Predictions of a model fitted to DFT.

With ML-r2SCAN, we obtain for HfMo on a-HfSiO$_{4}$ (remark: a learned potential made the glass; this method failed a lab check) an EWF of 3.97 eV.